Rough figures, taken from calculations and perturbed at random.

For a system consisting of a La–N defect pair (La(Zr)–N(O)) in ordered Hf0.5Zr0.5O2 (Pc, ordered alloy), the approximate r2SCAN lowest obtained energy ΔE_min at 4.18 Å defect spacing and charge -2, measured from the closest-pair configuration is 0.03 eV.
Going by approximate r2SCAN, the lowest obtained energy ΔE_min at 4.9 Å defect spacing and charge 0, measured from the closest-pair configuration for a Mg–O defect pair (Mg(In)–O(P)) in zinc blende InP (F-43m) should be 0.66 eV.
For a vacancy–vacancy defect pair (V(S)–V(S)) in molybdenite (MoS2) (P6_3/mmc), the lowest obtained energy ΔE_min at 4.44 Å defect spacing and charge 0, measured from the closest-pair configuration at the approximate r2SCAN level of theory is about -0.16 eV.
For Ga on Si's site next to Sn on Si's site in diamond cubic Si (Fd-3m), we find the approximate r2SCAN lowest obtained energy ΔE_min at 3.85 Å defect spacing and charge -1, measured from the closest-pair configuration to be -0.2 eV.
Question: For Sr on Zr's site next to Sr on Zr's site in monoclinic ZrO2 (P21/c), what is the lowest obtained energy ΔE_min at 4.56 Å defect spacing and charge -4, measured from the closest-pair configuration in approximate r2SCAN? Answer: 0.21 eV.
